Estimates, from a fitted model

For each compound: ML-estimated band gap [electron volts]; ML-estimated thermal conductivity [W/(m K)]
CaPb0.9Al0.1O3: 2.5 2.20
Cr1 Cu1 N3: 1.3 10.1
Al0.95In0.05N: 5.4 30.4
Zr0.9V0.1S3: 1.6 3.58
As0.38Ga0.3In0.7P0.62: 1.3 7.1
Br2 Cl4 Cs2 Sn1: 3.8 0.62
CsAlCl3.97Br0.03: 7.4 0.63
K2Zr3Dy2O10: 5.0 2.57
Ba1 Gd1 Li1 Se3: 2.7 1.28
Cl4 I4 Mo3: 2.1 1.49
K1 La1 O12 P4: 7.8 2.38
Al2Ni0.94Mg0.06O4: 3.7 8.6
B2 O10 Pb4 Se1 (#14): 3.3 1.10
Al1 Li1 S4 Si1: 4.2 2.99
Ga2 Mg1 Te4: 1.8 2.15
Cu2MnGeTe4: 0.9 2.32
K1 S6 Sb1 Y2: 2.0 1.26
Cu3NbS2.7Se1.3 (#215): 2.3 3.03
Co1 Li2 O8 Sn3: 2.7 3.72
Co0.81Ni0.19TiO3: 2.2 3.11
CrS3: 1.1 5.2
InOCl0.5Br0.5 (Pmmn): 3.6 3.95
Ag3 Cs1 Lu2 Te5: 1.3 0.55
Li0.3Te0.7ZnSb: 1.0 1.93
CuGa0.1Ca0.9O2: 1.8 3.94
Ag2 Ge1 O6 Te1 (#146): 2.2 2.17
In4 K3 O9 Y1: 3.5 3.00
CaFeBO4 (Pnma): 2.3 6.1
Pb0.33Ba0.67Se: 1.7 0.72
TaCuAg2Sb4: 0.65 11.9
CeBiP2O8: 3.3 2.16
Ag3 Cs1 Dy2 O5: 2.9 1.69